HfMnIn5 (P4/mmm) / ML-DFT-r2SCAN / tensile modulus 67 GPa
Sc5Ru4Ir (P4/mmm) / ML-DFT-r2SCAN / tensile modulus 171 GPa
Ti$_{10}$Mg$_5$N$_{18}$ (C2/m) / ML-DFT-r2SCAN / tensile modulus 290 GPa
Ir$_6$RuZn (Fm-3m) / ML-DFT-r2SCAN / tensile modulus 493 GPa